Properties predicted by machine learning

## RuTe$_{2}$ [Pa-3, No. 205], substitutional F on the Te site
ML-DD-RSH-CAM results
remark: further charges may be stable
(+1/0) charge transition level above the VBM: 0.62 eV

## Pb$_{7}$Sn$_{3}$O$_{20}$ [Cmmm, No. 65]
ML-r²SCAN results
remark: without LO-TO splitting
highest-frequency Γ mode without LO–TO splitting: 704 cm-1

## CeIn$_{3}$Rh$_{6}$Se$_{8}$S$_{4}$ [R-3, No. 148]
ML-r²SCAN results
bulk modulus B: 100 GPa

## ZnSe/In$_{0.9375}$Al$_{0.0625}$As$_{0.4375}$P$_{0.5625}$ interface on a (001) InP substrate
ML-HSE06 + SOC results
remark: this method failed a lab check
CBO (second layer − the first layer): -0.41 eV

## Na₃BiAl₂Te₆ [P222₁, #17]
ML-r²SCAN results
static relative permittivity: 18.6

## Sm$_{2}$AlGe$_{6}$ [C2/m, No. 12]
ML-r²SCAN results
unscreened plasma frequency: 2.98 eV

## Sr(111)/Al$_{2}$O$_{3}$(100) (β-gallia type) interface
ML-r2SCAN+rVV10 results
remark: this method failed a lab check
work of interfacial separation per unit area: 0.48 J/m2

## crystalline Tl gate on HfO$_{2}$
ML-r²SCAN results
remark: a learned potential made the glass
unrelaxed W$_{sep}$: 0.26 J/m2